Estimated by a model fitted to DFT

compound	space group	system	method	remark	result
corundum Al2O3	-	Cr_i migration, q = +2	ML-predicted r²SCAN	-	migration barrier 3.79 eV
monoclinic ZrO2	-	Ba_Zr-Cl_i pair	ML-HSE	-	binding energy (neutral defects, positive means attraction) 1.74 eV
4H-SiC	P63mc	Cl on C's site next to O on Si's site	ML-predicted HSE	-	binding energy ((Cl_C-O_Si)^{•••} from Cl_C^{•••} + O_Si^{×}, positive means attraction) 2.7 eV
monoclinic HfO2	P2_1/c	Ta_Hf-Cr_i pair	estimated HSE	-	binding energy ((Ta_Hf-Cr_i)′ from Ta_Hf^{×} + Cr_i′, positive means attraction) 0.61 eV
beta-Ga2O3	C2/m	In_Ga-Co_i pair	ML-estimated HSE	shallow levels aren't counted	(2+/+) double donor level above the valence band 2.48 eV
bixbyite In2O3	Ia-3	Be on In's site next to interstitial O	ML-predicted HSE	shallow levels aren't counted	(0/-) acceptor level above the valence band 1.77 eV
GaN	-	Al_Ga-C_i pair	ML-predicted HSE	-	binding energy (Fermi level in the middle of the gap, positive means attraction) 0.12 eV
AlN	-	Ga_Al-W_Al pair	surrogate HSE	shallow levels aren't counted	(0/-) acceptor level above the valence band 4.87 eV